# Learned estimates of DFT results for possibly hypothetical materials (not calculations)

When Ni2TaO5 (space group I4mm) is calculated with ML-r²SCAN+U, the average volume per atom is 11.7 Å3/atom.